ML-r2SCAN meta-GGA gives the (010) facet of Ca₈PbZn₇O₁₆ (Cm, monoclinic) an E_surf of 1.12 J m⁻².
ML-r2SCAN meta-GGA predicts that the (010) facet of Sr₂Er₂MgAl₄N₈ (Cm, monoclinic) has an E_surf of 1.83 J m⁻².
ML-r2SCAN meta-GGA predicts that the (101̄1) facet of Sr₅Pt₁₂GaSn₁₂ (P3̄1m, trigonal) has an E_surf of 0.86 J m⁻².
ML-r²SCAN+rVV10 gives the (20-1) surface of AgBiSeS (Cc) an E_surf of 0.46 J m⁻².
ML-r2SCAN meta-GGA gives the (20-1) surface of Co7AlNb8O32 (Cm) an E_surf of 1.02 J m⁻².
ML-r²SCAN+rVV10 gives the (011) facet of Cs₃In₂Hg₈Pb₁₂ (Pmma, orthorhombic) an E_surf of 0.44 J m⁻².
ML-r²SCAN+rVV10 gives the (100) facet of Tm₂MgTiO₆ (P2₁/c, monoclinic) an E_surf of 1.78 J m⁻².
ML-r²SCAN+rVV10 predicts that the (110) surface of Cs3InAs2 (P21/c) has an E_surf of 0.26 J m⁻².
ML-r2SCAN meta-GGA gives the (151) facet of MnRu₂Ga₈ (Cmmm, orthorhombic) an E_surf of 1.24 J m⁻².
ML-r2SCAN meta-GGA gives the (010) surface of SnGeBiPd8 (C2/m) an E_surf of 1.15 J m⁻².
ML-r2SCAN meta-GGA gives the (001) facet of Mg₇Pt₂Sn₂ (I4/mmm, tetragonal) an E_surf of 0.63 J m⁻².
ML-r2SCAN meta-GGA predicts that the (001) facet of Li₃Au₂Sn₂ (P4̄m2, tetragonal) has an E_surf of 0.73 J m⁻².